Estimated by a model fitted to DFT

1. perovskite Ti3AlC(100)/cubic MgPd(110): estimated r2SCAN+rVV10 W_sep 2.56 J m-2
2. tetragonal ZrAl3(001)/rhombohedral Ti8C5(01-12): estimated r2SCAN+rVV10 W_sep 2.65 J m-2
3. hexagonal Nd(0001)/hexagonal NiSb(10-10): estimated r2SCAN+rVV10 W_sep 2.49 J m-2
4. tetragonal Hf3Si2(111)/bcc Mo(111): estimated r2SCAN+rVV10 W_sep 4.4 J m-2
5. I4/mcm CoSn2(110) on Pnma Ca2Si(001): estimated r2SCAN+rVV10 (remark: this method failed a lab check: work of separation) W_sep 1.51 J m-2
6. orthorhombic CuTe(001)/tetragonal Y2BiO2(001): estimated r2SCAN+rVV10 W_sep 2.11 J m-2
7. tetragonal CoPt(100)/cubic La(111): estimated r2SCAN+rVV10 W_sep 4.38 J m-2
8. I4/mmm NbGa3(112) on P63mc GaN(11-20): estimated r2SCAN+rVV10 (remark: this method failed a lab check: work of separation) W_sep 2.16 J m-2